C10H10N2O8 in P-1, #2 by ML-r2SCAN+rVV10 => shear modulus G 9.2 GPa
Au4InMg5 in P4/mmm, #123 by ML-r²SCAN => shear modulus G 24.5 GPa